{"compound": "CoBi2Mo4O10", "space_group": "P4/ncc", "system": "Bi and Co on each other's sites, charge: 0", "method": "ML-r²SCAN", "energy to exchange two nearby atoms [eV]": 2.1}
{"compound": "ZrCu5/GaP(110) interface", "method": "ML-r2SCAN with HSE06 band edges", "remark": "this method failed a lab check", "electron barrier [eV]": 1.1}
{"compound": "La2AcPo3", "space_group": "P-3m1", "system": "(10-11) facet", "method": "ML-r2SCAN+rVV10", "work function [eV]": 2.8}
{"compound": "Hg0.125Zn0.875S0.25Te0.75/GaSb heterostructure on GaSb(001)", "method": "ML-HSE06 with spin–orbit coupling", "remark": "this method failed a lab check", "hole barrier from the first layer into the second [eV]": -0.7}
{"compound": "hexagonal Re(0001) on hexagonal GaN(0001)B, fit 3", "method": "ML-r2SCAN+rVV10 with HSE06 band edges", "remark": "this method failed a lab check", "electron barrier [eV]": 0.7}
{"compound": "Ni2CuSi2", "space_group": "P-3m1", "method": "ML-r2SCAN, quasi-harmonic to first order", "mean linear thermal expansion at 300 K by r2SCAN [10⁻⁶/K]": 11}
{"compound": "Li3Mg2RuO6", "space_group": "P-42m", "method": "ML-HSE06", "predicted band gap [eV]": 2.6}
{"compound": "SbAsS4", "space_group": "P-1", "system": "(101) facet", "method": "ML-r2SCAN+rVV10", "surface energy [J/m2]": 0.2}